Estimates, from a fitted model

For each compound: ML-estimated Debye temperature Θ_D [K]; ML-estimated modulus of compression [GPa]; ML-estimated atomic volume Ω [Å³]; ML-estimated shear modulus [GPa]
Li0.3Ta0.94Nb0.06S2 | 263 75 18.32 41.3
SrRu4Pt12 | 278 240 15.81 91
TbInRh2 | 283 140 18.09 51
MnS1.9Se0.1 | 341 63 19.15 34.8
Ni0.799Co0.051As2Se4 | 188 30 22.8 16.3
Yb3Ti2H9S2O19 | 432 69 10.26 38.0
CsIr2O6 | 277 120 14.89 52
CdPdI | 141 33 26.0 13.2
ScHS | 577 100 12.87 73
Ni4Ge3 | 383 160 12.84 64
LuMn6O6 (P6/mmm) | 416 120 12.07 55
Al2Ge | 375 71 18.71 36.6
V2.3Pd0.7Sb2 | 261 90 18.26 42.5
SrMg2P2 | 424 55 23.2 42.2
Nb3BiS6 | 276 71 20.8 40.7
SrAg2GeSe4 | 176 41 25.3 15.3